Estimated by a model fitted to DFT

palladium(111)/CaMg$_2$As$_2$(10$\bar{1}$1); ML-estimated r2SCAN+rVV10 (remark: this method failed a lab check: work of separation); work of separation per unit area 1.95 J/m²
InGaO$_3$(10$\bar{1}$2)/ruthenium monosilicide (100); ML-estimated r2SCAN+rVV10; work of separation per unit area 1.93 J/m²
platinum(100)/NaTmS$_2$(10$\bar{1}$4); ML-estimated r2SCAN+rVV10 (remark: this method failed a lab check: work of separation); work of separation per unit area 1.99 J/m²
platinum digermanide (110)/arsenic triselenide (010); ML-estimated r2SCAN+rVV10 (remark: this method failed a lab check: work of separation); work of separation per unit area 0.38 J/m²
Fm-3m Au(110) on F-43m CdS(111)A; ML-estimated r2SCAN+rVV10 (remark: this method failed a lab check: work of separation); work of separation per unit area 1.25 J/m²
yttrium diboride (10$\bar{1}$1)/nickel antimonide (0001); ML-estimated r2SCAN+rVV10; work of separation per unit area 3.35 J/m²
I4/mcm RbN3(100) on R-3m Bi2Se3(0001); ML-estimated r2SCAN+rVV10; work of separation per unit area 0.23 J/m²
Ni$_3$Ge(100)/CaTi$_2$O$_4$(001); ML-estimated r2SCAN+rVV10; work of separation per unit area 2.64 J/m²
Hf$_2$Ge(101)/strontium sulfide (100); ML-estimated r2SCAN+rVV10 (remark: this method failed a lab check: work of separation); work of separation per unit area 1.09 J/m²
CuRhO$_2$(01$\bar{1}$2)/AlInAs$_2$(001) [zincblende (100)]; ML-estimated r2SCAN+rVV10; work of separation per unit area 1.15 J/m²
calcium fluoride (111)/thallium hexachloroplatinate (111); ML-estimated r2SCAN+rVV10; work of separation per unit area 0.35 J/m²
P6/mmm ThIr5(10-10) on Pnma Ni2Si(100); ML-estimated r2SCAN+rVV10; work of separation per unit area 4.04 J/m²
film of lithium(110) on titanium monosilicide (001); ML-estimated r2SCAN+rVV10 (remark: this method has passed no lab check, and failed one on pairs that react); interface separation energy 1.88 J/m²
lanthanum phosphide (100)/Cu$_2$CdSnTe$_4$(101); ML-estimated r2SCAN+rVV10; work of separation per unit area 0.82 J/m²
Pm-3m Sc3InN(110) on P-4m2 InGaSb2(112) [zincblende (110)]; ML-estimated r2SCAN+rVV10 (remark: this method failed a lab check: work of separation); work of separation per unit area 2.02 J/m²
copper aluminum disulfide (110)/KHoS$_2$(10$\bar{1}$1); ML-estimated r2SCAN+rVV10; work of separation per unit area 0.48 J/m²
silver gallium selenide (110)/potassium azide (112); ML-estimated r2SCAN+rVV10; work of separation per unit area 0.33 J/m²
yttrium tetraboride (001)/FeCo(110); ML-estimated r2SCAN+rVV10; work of separation per unit area 3.42 J/m²
iridium(110)/titanium diantimonide (110); ML-estimated r2SCAN+rVV10; work of separation per unit area 4.04 J/m²
Fm-3m NiSi2(110) on P4/mmm CoPt(001); ML-estimated r2SCAN+rVV10; work of separation per unit area 4.14 J/m²
HoRh(110)/SrMg$_2$Bi$_2$(10$\bar{1}$1); ML-estimated r2SCAN+rVV10 (remark: this method failed a lab check: work of separation); work of separation per unit area 1.29 J/m²
film of tantalum(110) on lithium chloride (001); ML-estimated r2SCAN+rVV10 (remark: this method failed a lab check: a work of adhesion's change between two substrates); interface separation energy 0.35 J/m²
P6/mmm MgB2(10-11) on P-6m2 NbN(10-10); ML-estimated r2SCAN+rVV10; work of separation per unit area 2.41 J/m²
zirconium disilicide (021)/V$_3$Sb(100); ML-estimated r2SCAN+rVV10; work of separation per unit area 3.16 J/m²
platinum diselenide (0001)/zirconium monotelluride (10$\bar{1}$0); ML-estimated r2SCAN+rVV10; work of separation per unit area 0.32 J/m²
film of rhodium(001) on B-terminated ditungsten boride (001); ML-estimated r2SCAN+rVV10 (remark: this method has passed no lab check, and failed one on pairs that react); interface separation energy 5.36 J/m²
zinc(0001)/pentamolybdenum trisilicide (100); ML-estimated r2SCAN+rVV10; work of separation per unit area 3.23 J/m²
Fddd TiSi2(010) on P63/mmc Mg(0001); ML-estimated r2SCAN+rVV10; work of separation per unit area 1.7 J/m²
ruthenium aluminide (111)/Nb$_3$Pt(100); ML-estimated r2SCAN+rVV10; work of separation per unit area 5.48 J/m²
LaCu$_2$(10$\bar{1}$0)/titanium dioxide (101) [I4$_1$/amd]; ML-estimated r2SCAN+rVV10 (remark: this method failed a lab check: work of separation); work of separation per unit area 1.7 J/m²
calcium sulfide (100)/cadmium telluride (100); ML-estimated r2SCAN+rVV10; work of separation per unit area 0.43 J/m²
film of copper(001) on calcium carbonate (10$\bar{1}$4); ML-estimated r2SCAN+rVV10 (remark: this method failed a lab check: a work of adhesion's change between two substrates); interface separation energy 0.69 J/m²